# ML estimates (not simulated directly)

## Mg2Ir5GaAu2 [P4/mbm]
ML-r²SCAN results
minimum unscreened plasma energy over polarizations: 2.8 eV

## Ca6La4Ho3Sn3As3 [P31m]
ML-r²SCAN results
minimum unscreened plasma energy over polarizations: 1.0 eV